Surrogate-model predictions

## D03 Fe3Si (110)/cubic BeS (110)
surrogate r2SCAN+rVV10 results
remark: this method failed a lab check: work of separation
work of interfacial separation: 1.24 J/m2

## tetragonal Ga2AsP (001) [zincblende (100)]/cubic RbAu (110)
surrogate r2SCAN+rVV10 results
work of interfacial separation: 0.83 J/m2

## trigonal ZrSe2 (0001)/orthorhombic Ag3PS4 (010)
surrogate r2SCAN+rVV10 results
work of interfacial separation: 0.3 J/m2

## tetragonal Mo2B (101)/A15 Nb3Te (111)
surrogate r2SCAN+rVV10 results
work of interfacial separation: 4.77 J/m2

## Mg(0001) on Ti-ended Ti2SnC(0001) (211 MAX structure)
surrogate r2SCAN+rVV10 results
remark: this method has passed no lab check, and failed one on pairs that react
work of separation (WoS): 2.56 J/m2

## Pt3Sn (111) in contact with scheelite-structured PbWO4 (101)
surrogate r2SCAN+rVV10 results
remark: this method failed a lab check: a work of adhesion's change between two substrates
work of separation (WoS): 0.75 J/m2

## tetragonal BaAu2O4 (101)/thortveitite-type Lu2Si2O7 (110)
surrogate r2SCAN+rVV10 results
work of interfacial separation: 1.21 J/m2

## CsCl-type NdCd (111)/cubic ScAuSn (110)
surrogate r2SCAN+rVV10 results
remark: this method failed a lab check: work of separation
work of interfacial separation: 2.19 J/m2